ML-r²SCAN with hybrid band edges predicts that a-B0.6Al0.4O1.5 on 1L MoS2 (remark: a learned potential made the glass; this method failed a lab check) has a ΔEc (insulator relative to the semiconductor) of 2.99 eV.
ML-r²SCAN with hybrid band edges predicts that amorphous Ga0.6Zr0.4O1.46N0.16 on InAlAs2 (remark: a learned potential made the glass; this method failed a lab check) has a ΔEc (insulator relative to the semiconductor) of 0.77 eV.
ML-r²SCAN with hybrid band edges gives a-B0.8Mg0.2O1.2N0.13 on InSb (remark: a learned potential made the glass; this method failed a lab check) a ΔEc (insulator relative to the semiconductor) of 4.71 eV.
ML-r²SCAN with hybrid band edges predicts that a-Er0.7La0.3O1.29N0.14 on GaN (remark: a learned potential made the glass; this method failed a lab check; 4f levels left out) has a ΔEc (insulator relative to the semiconductor) of 1.34 eV.
ML-r²SCAN with hybrid band edges gives a-GaO1.09N0.27 on 4H-SiC (remark: a learned potential made the glass; this method failed a lab check) a ΔEc (insulator relative to the semiconductor) of -1.21 eV.
ML-r²SCAN with hybrid band edges gives a-B0.8Ba0.2O1.02N0.25 on GaN (remark: a learned potential made the glass; this method failed a lab check) a ΔEc (insulator relative to the semiconductor) of 3.17 eV.
ML-r²SCAN with hybrid band edges predicts that amorphous Si0.6Nb0.4O2.2 on InP (remark: a learned potential made the glass; this method failed a lab check) has a ΔEc (insulator relative to the semiconductor) of 2.00 eV.
ML-r²SCAN with hybrid band edges gives a-Si0.6Hf0.4O2 on 1L MoS2 (remark: a learned potential made the glass; this method failed a lab check) a ΔEc (insulator relative to the semiconductor) of 2.66 eV.
ML-r²SCAN with hybrid band edges predicts that amorphous Hf0.7Si0.3Te2 on monolayer MoTe2 (remark: a learned potential made the glass; this method failed a lab check) has a ΔEc (insulator relative to the semiconductor) of 0.97 eV.
ML-r²SCAN with hybrid band edges predicts that a-Nb0.9Ga0.1O2.4 on 4H-SiC (remark: a learned potential made the glass; this method failed a lab check) has a ΔEc (insulator relative to the semiconductor) of -0.15 eV.
ML-r²SCAN with hybrid band edges gives amorphous Nb0.6Zr0.4O1.4N0.6 on GaN (remark: a learned potential made the glass; this method failed a lab check) a ΔEc (insulator relative to the semiconductor) of 0.17 eV.
ML-r²SCAN with hybrid band edges gives a-Lu0.6Hf0.4O1.24N0.31 on Ge (remark: a learned potential made the glass; this method failed a lab check) a ΔEc (insulator relative to the semiconductor) of 2.37 eV.
ML-r²SCAN with hybrid band edges predicts that a-Y0.9N0.1O1.6 on GaN (remark: a learned potential made the glass; this method failed a lab check) has a ΔEc (insulator relative to the semiconductor) of 1.47 eV.
ML-r²SCAN with hybrid band edges predicts that a-Ga2Ti2O7 on 1L MoS2 (remark: a learned potential made the glass; this method failed a lab check) has a ΔEc (insulator relative to the semiconductor) of 0.94 eV.
ML-r²SCAN with hybrid band edges predicts that a-Si0.7Sn0.3O2 on 1L MoS2 (remark: a learned potential made the glass; this method failed a lab check) has a ΔEc (insulator relative to the semiconductor) of 0.85 eV.
ML-r²SCAN with hybrid band edges predicts that a-Hf0.8Y0.2O1.9 on GaN (remark: a learned potential made the glass; this method failed a lab check) has a ΔEc (insulator relative to the semiconductor) of 1.81 eV.